Predictions of a model fitted to DFT for materials that may not exist:

We ran ML-r2SCAN on amorphous SiO2/HfO2 with an oxide layer of Tl, at 3.6×10¹⁴ cations/cm² (remark: a learned potential made the glass; this method failed a lab check; the HfO2 is largely crystalline) and found that its shift in threshold voltage is -1.157 V.

We ran an ML model of a learned potential on amorphous Ge32As11Se57 and found that its ρ is 4.29 g/cm³.

When the (010) surface of calcium niobium oxide (CaNb2O6) in P2_1/c, monoclinic is calculated with ML-r2SCAN, the E_vac − E_VBM is 6.95 eV.

When HfAs in P63/mmc is calculated with ML-r2SCAN, the incompressibility is 136 GPa.

We ran ML-r2SCAN+rVV10 with HSE06 band edges on Sr3P4 (110) (Fdd2) on a NiO (100) (Fm-3m) substrate and found that its valence band offset of the film with respect to the substrate is 1.55 eV.

We ran ML-r2SCAN on YCu2 on InAs(001) and found that its γ_int is -0.87 J m-2.

When MoS2 (0001) (R3m) on an InGaO3 (10-10) (P6_3/mmc) substrate is calculated with ML-r2SCAN+rVV10 with HSE06 band edges, the valence band offset of the film with respect to the substrate is 1.31 eV.

When the Ca-In-Pt-Au compound Ca3InPt2Au6 in R-3m, rhombohedral is calculated with ML-r2SCAN, the ΔHf is -0.67 eV atom⁻¹.